{"compound": "NiMn₃Hf₄", "space_group": "Pmmm, orthorhombic", "method": "ML-DFT (r2SCAN)", "cohesive energy [eV/atom]": 5.09}
{"compound": "Zr3Sc3CoCuO10", "space_group": "C2/m", "method": "ML-DFT (r2SCAN)", "elastic constant (C44) [GPa]": 44.6}
{"compound": "Ba₄SiAu₃", "space_group": "Pmm2, orthorhombic", "method": "ML-DFT (r2SCAN)", "interband ε2 (5 eV)": 5.39}
{"compound": "Sn₃Ir₄ScSr₂", "space_group": "P4₂/mmc, tetragonal", "method": "ML-DFT (r2SCAN)", "reflectance (450 nm) [%]": 45.9}
{"compound": "CrFe3Si2", "space_group": "P-3m1", "method": "ML-DFT (r2SCAN)", "highest plasma frequency [eV]": 1.32}
{"compound": "Cu₂Pt₃HfGe₁₂", "space_group": "Imm2, orthorhombic", "method": "ML-DFT (PBEsol)", "states at Fermi level [per eV per atom]": 0.309}
{"compound": "PbSn₃AgK₂Cs₅", "space_group": "P1̄, triclinic", "method": "ML-r²SCAN shifted to the HSE06 gap+SOC", "estimated onset above band gap [eV]": 0.185}
{"compound": "AlPtPdY", "space_group": "P3̄m1, trigonal", "method": "ML-DFT (r2SCAN)", "reflectance (650 nm) [%]": 61.4}